Estimates, from a fitted model

For each compound: ML-estimated energy gap [eV]; ML-estimated Debye temperature [kelvins]; ML-estimated volume per atom V₀ [Å³ per atom]
Cu₂NiO₃ 1.40, 408, 9.8
SrAg₁₇SnSb₃S₁₆ 1.77, 141, 22
In₀.₁Al₁.₉Ru 0.31, 517, 14.1
Bi2S0.75Te2.25 0.25, 169, 32
CaGe1.5CuSi0.5O6 3.18, 465, 11.9
Mo2O12P2Sr 3.04, 432, 13.0
LiYSiS₄ 3.62, 333, 21
CaCeMn2P3 0.29, 341, 19.6
BaZrO₀.₄₅Se₂.₅₅ 1.40, 237, 26
Ba₂InScSe₅ 2.15, 219, 29
Rb₀.₀₁K₀.₉₉Nb₃Se₂O₁₂ 3.48, 343, 14.8
Sr₀.₀₁Ba₀.₉₉SiN₂ 4.07, 370, 15.1
RbCoI₃ 2.15, 113, 37
Na₁.₈Ag₀.₂In₂GeSe₆ 2.32, 169, 28
Ba₃Ti₂O₇ 3.56, 374, 15.0
Sr₀.₃₈Cd₀.₆₂O 2.95, 364, 14.5
Cu1.9Ni0.1O (Pn-3m) 2.35, 189, 12.7
Ag3NbSe4 2.05, 159, 28
ScIn₆GaO₁₂ 3.74, 450, 12.5
Al₀.₇₂In₀.₂₈P 2.39, 430, 22
CaS₀.₉₆O₀.₀₄ (Fm3̄m, cubic) 4.55, 437, 23
C₂Cl₂O 3.90, 179, 18.9
Cs2TaAgSe4 2.29, 116, 35
Cd₀.₉₃Cu₀.₀₇O 2.30, 321, 13.2
Pr3ONSe2 2.13, 254, 23
Hg₃Bi₂(SeCl₄)₂ 3.09, 134, 27
Cs₂VAg₀.₈Au₀.₂S₄ 1.71, 155, 31
Cs3Te2HO8 3.83, 186, 19.5
Er₀.₁Yb₀.₉O 0.29, 355, 14.5
RbAg3O2 1.78, 152, 21
Gd₀.₄₀₀₂Er₀.₂₆₆₈Tm₀.₆₆₇Lu₀.₆₆₇Si₂O₇ (C2/m, monoclinic) 6.85, 471, 12.8
Cu0.1Li0.9GaO2 3.06, 520, 10.6